Surrogate-model predictions for real and hypothetical materials (not simulated directly).

When R-3m RbTmS2(10-11) on Pna21 ZnSiN2(100), fit 2 is calculated with ML-r2SCAN+rVV10 (remark: this method failed a lab check), the work of separation is 0.78 J/m².